README: all listed values are machine-learned estimates of what the stated method would give and should not be cited as calculations or measurements. Some random noise has been added.

In ML-predicted HSE06, the E_b (energy released on pairing) for neutral defects associated with H on Ge's site next to interstitial F in zinc-blende SiGe (F-43m, an ordered alloy) is about 1.9 eV.
Within ML-predicted r²SCAN, the energy of segregation (dopant at the optimal interface site minus dopant in the semiconductor) for interstitial vanadium at the plane of contact between TaN (rock salt) and Ge(111) (remark: an idealized interface) comes to -4.3 eV.
At the ML-predicted HSE06 level, the complex binding energy (> 0 is attractive) for neutral pair from neutral constituents for the (Pt_{i}–P_{Ga}) defect complex in CuAu-I ordered In0.5Ga0.5As (P-4m2, no. 115, ordered alloy structure) is 1.5 eV.
For an interface holding 1 ML of carbon between Pt(001) and O-terminated PdCoO2(0001) (delafossite type) (remark: this method has passed no lab check, and failed one on pairs that react), the ML-predicted r2SCAN+rVV10 relaxed separation work (lower of the values for leaving the impurity on the film or on the substrate) is 1.9 J m-2.
The ML-predicted r²SCAN prediction for the interface segregation energy (referenced to the dopant inside the semiconductor, negative if the best interface site attracts it) of an interface between GdSi and Si(110) containing indium at a site normally held by Si (remark: an idealized interface) is -1.9 eV.
As for Ge containing tungsten at an interstitial site attached to the SiV complex, the trapping energy (energy released when the neutral cluster binds one more neutral interstitial) with ML-predicted HSE06 comes out at 4.02 eV.
Note that the ML-predicted HSE06 interstitial trapping energy for a vacancy with four C on neighbouring lattice sites in Si with the tantalum interstitial attached (remark: all defects neutral) is about 4.0 eV.
What does ML-predicted HSE06 give for the binding energy E_b (neutral pair from neutral constituents, positive means attraction) of the silver interstitial paired with sulfur incorporated on the oxygen sublattice in InGaZnO4 (indium gallium zinc oxide) (No. 10, ordered mixed crystal)? 0.0 eV.
With ML-predicted r²SCAN, the interfacial work of separation (both surfaces relaxed, impurity retained by the one that binds it more strongly) for YF3(001) (β-YF3 type) covered first with boron at an areal density of 11.5 nm^-2 and then with Ag(111) (remark: not checked against measurements) is 0.2 J m-2.
